| compound | space group | method | Young's modulus [GPa] |
|---|---|---|---|
| La₆MnGe₂S₁₄ | P3 | ML-DFT (r2SCAN) | 85 |